Estimates from a network trained on simulations for materials that may not exist (not calculations)

With ML-r2SCAN+rVV10, we obtain for C12H12N2O2S (P-1) a predicted bandgap of 2.78 eV.
With ML-DFT-r2SCAN, we obtain for Sn2CuK2CsSi2 (Cmcm, No. 63) a predicted bandgap of 1.10 eV.
Calculations on CsNaH2 (P4/mmm, No. 123) with ML-r2SCAN+rVV10 yield a predicted bandgap of 2.80 eV.
With ML-DFT-r2SCAN, we obtain for NaPbInMoO6 (R3) a predicted bandgap of 2.33 eV.
Calculations on Nb6Ta2Ba7O24 (Cm, No. 8) with ML-DFT-r2SCAN yield a predicted bandgap of 0.00 eV.
With ML-DFT-r2SCAN, we obtain for Co2MgH3 (Cmce, No. 64) a predicted bandgap of 0.00 eV.
Calculations on Mg3Si2 (P43212, No. 96) with ML-DFT-r2SCAN yield a predicted bandgap of 0.00 eV.
With ML-r2SCAN+rVV10, we obtain for GeSb2Se5 (C2) a predicted bandgap of 0.96 eV.
Calculations on Ga5LiS8 (P31m, No. 157) with ML-r2SCAN+rVV10 yield a predicted bandgap of 1.33 eV.
With ML-DFT-r2SCAN, we obtain for Au9Rh3Ir2In3 (P-4m2, No. 115) a predicted bandgap of 0.00 eV.
With ML-r2SCAN+rVV10, we obtain for Bi3Pt3Sr (P21/m, No. 11) a predicted bandgap of 0.00 eV.
With ML-r2SCAN+rVV10, we obtain for Nb2CuS4 (Pm, No. 6) a predicted bandgap of 0.00 eV.
Calculations on In5Ge (Cmmm) with ML-DFT-r2SCAN yield a predicted bandgap of 0.00 eV.
With ML-DFT-r2SCAN, we obtain for Al2HgSiSb4 (I-42m, No. 121) a predicted bandgap of 0.86 eV.
Calculations on Mn2Ti4N (Fd-3m, No. 227) with ML-DFT-r2SCAN yield a predicted bandgap of 0.00 eV.
Calculations on CuKO2 (Immm, No. 71) with ML-r2SCAN+U yield a predicted bandgap of 1.33 eV.